Values estimated by a neural network for real and hypothetical materials (not calculations):

CsH15C11S2O5 (space group P-1, #2) by ML-r²SCAN+rVV10 → estimated smallest valence-to-conduction band separation at the same k-point 3.22 eV
Au4Pd4Fe (space group I4/mmm, #139) by ML-r2SCAN → B/G ratio 3.75
Sc2SiF8 (space group C2/m, #12) by ML-r2SCAN → elastic modulus c13 66 GPa
ZnFe2Ti3 (space group P4/mmm, #123) by ML-r2SCAN → constant-volume specific heat (Cv, 298 K) 0.428 kJ/(kg K)